# Properties predicted by machine learning for real and hypothetical materials (not calculations)

Compound; Symmetry; System; Method; Remark; Result
amorphous Hf94O6 oxynitride with 71% N; -; -; ML-r2SCAN+rVV10; a learned potential made the glass; tensile modulus 170 GPa
Cu2FeSnS4; I-42m; Cu migration by the interstitial mechanism, charge: 1, path: the easiest; ML-r2SCAN on a learned potential's paths; -; migration energy ΔEm 0.2 eV